# Surrogate-model predictions for possibly hypothetical materials (not first-principles results)

| crystal | method | remark | threshold shift [V] |
|---|---|---|---|
| amorphous SiO2/HfO2 with a mixed-oxide dipole layer (50% Mo, 50% Zr, 10.9×10¹⁴ cations/cm²) | ML-r²SCAN | a learned potential made the glass; this method failed a lab check; the HfO2 is largely crystalline | -0.177 |
| amorphous SiO2/HfO2 with an oxide layer of 75% Ce and 25% Zr | ML-r²SCAN | a learned potential made the glass; this method failed a lab check; the HfO2 is largely crystalline | -0.440 |
| a-SiO2/gadolinium oxide/a-HfO2 heterostructure with an interlayer cation sheet density of 3.6×10¹⁴ cm⁻² | ML-r²SCAN | a learned potential made the glass; this method failed a lab check; the HfO2 is largely crystalline | -0.446 |
| amorphous SiO2/HfO2 interface modified by an oxide layer of 75 at.% Rb and 25 at.% Zr on a cation basis | ML-r²SCAN | a learned potential made the glass; this method failed a lab check; the HfO2 is largely crystalline | -1.631 |
| amorphous SiO2/HfO2 interface modified by an oxide layer of 50 at.% Ca and 50 at.% Pr on a cation basis | ML-r²SCAN | a learned potential made the glass; this method failed a lab check; the HfO2 is largely crystalline | -0.777 |
| amorphous SiO2/HfO2 with an oxide layer of 75% Nd and 25% Y | ML-r²SCAN | a learned potential made the glass; this method failed a lab check; the HfO2 is largely crystalline | -0.545 |
| amorphous SiO2/HfO2 interface modified by an oxide layer of 75 at.% Sc and 25 at.% La on a cation basis | ML-r²SCAN | a learned potential made the glass; this method failed a lab check; the HfO2 is largely crystalline | -0.282 |
| amorphous SiO2/HfO2 interface modified by an oxide layer of 50 at.% Ce and 50 at.% Ta on a cation basis | ML-r²SCAN | a learned potential made the glass; this method failed a lab check; the HfO2 is largely crystalline | -0.438 |
| amorphous SiO2/HfO2 interface modified by an oxide layer of 75 at.% Cs and 25 at.% Lu on a cation basis | ML-r²SCAN | a learned potential made the glass; this method failed a lab check; the HfO2 is largely crystalline | -1.739 |
| amorphous SiO2/HfO2 interface modified by an oxide layer of 75 at.% Be and 25 at.% Eu on a cation basis | ML-r²SCAN | a learned potential made the glass; this method failed a lab check; the HfO2 is largely crystalline | -0.065 |
| amorphous SiO2/HfO2 interface modified by an oxide layer of 50 at.% B and 50 at.% P on a cation basis | ML-r²SCAN | a learned potential made the glass; this method failed a lab check; the HfO2 is largely crystalline | -0.355 |
| amorphous SiO2/HfO2 interface modified by an oxide layer of 75 at.% Be and 25 at.% Rb on a cation basis | ML-r²SCAN | a learned potential made the glass; this method failed a lab check; the HfO2 is largely crystalline | -0.564 |
| amorphous SiO2/HfO2 with an oxide layer of 75% Ge and 25% Nb | ML-r²SCAN | a learned potential made the glass; this method failed a lab check; the HfO2 is largely crystalline | -0.105 |
| amorphous SiO2/HfO2 interface modified by an oxide layer of 75 at.% Lu and 25 at.% Na on a cation basis | ML-r²SCAN | a learned potential made the glass; this method failed a lab check; the HfO2 is largely crystalline | -0.691 |
| amorphous SiO2/HfO2 interface modified by an oxide layer of 75 at.% Sr and 25 at.% U on a cation basis | ML-r²SCAN | a learned potential made the glass; this method failed a lab check; the HfO2 is largely crystalline | -0.749 |
| amorphous SiO2/HfO2 interface modified by an oxide layer of 75 at.% Pm and 25 at.% Ta on a cation basis | ML-r²SCAN | a learned potential made the glass; this method failed a lab check; the HfO2 is largely crystalline | -0.401 |